Estimates for ideal, clean interfaces

- TiAl(101)/CuAlSe2(103) interface: ML-r2SCAN+rVV10 (remark: this method failed a lab check: work of separation) ideal work of separation (W_sep) 1.96 J m⁻²
- Al(001) on N-ended Ti3AlN(001) (antiperovskite structure): ML-r2SCAN+rVV10 (remark: this method has passed no lab check, and failed one on pairs that react) separation work 2.32 J m⁻²
- P-3m1 Sc2C(0001) on Pnma CaZrO3(001): ML-r2SCAN+rVV10 (remark: this method failed a lab check: work of separation) ideal work of separation (W_sep) 2.1 J m⁻²
- P-3m1 Sm2O2S(01-11) on P63/mmc GaSe(0001): ML-r2SCAN+rVV10 ideal work of separation (W_sep) 0.31 J m⁻²
- Ag2O(100)/BaZrO3(100) interface: ML-r2SCAN+rVV10 ideal work of separation (W_sep) 1.62 J m⁻²
- cubic NbN(100)/ScS(100) interface: ML-r2SCAN+rVV10 ideal work of separation (W_sep) 0.95 J m⁻²
- Fm-3m Au(100) on Immm K2PtS2(011): ML-r2SCAN+rVV10 (remark: this method failed a lab check: work of separation) ideal work of separation (W_sep) 0.7 J m⁻²
- Ti4O5(100)/TaRu(101) interface: ML-r2SCAN+rVV10 ideal work of separation (W_sep) 3.16 J m⁻²
- P4/mmm MnIr(110) on Pm-3n V3Sb(111): ML-r2SCAN+rVV10 ideal work of separation (W_sep) 4.48 J m⁻²
- WSi2(001)/cubic SrZrO3(100) interface: ML-r2SCAN+rVV10 (remark: this method failed a lab check: work of separation) ideal work of separation (W_sep) 1.62 J m⁻²
- LaRh(010)/BaSnO3(100) interface: ML-r2SCAN+rVV10 (remark: this method failed a lab check: work of separation) ideal work of separation (W_sep) 3.44 J m⁻²
- NaTmS2(10-14)/Sc2Te3(001) interface: ML-r2SCAN+rVV10 ideal work of separation (W_sep) 0.56 J m⁻²